ML-r2SCAN+rVV10 predicts that C14H14V4O3 (P-1) has an effective mass (holes) of 16.7 m_e.
ML-r2SCAN predicts that Th$_2$PH$_2$N (Pbcm) has an effective mass (holes) of 0.61 m_e.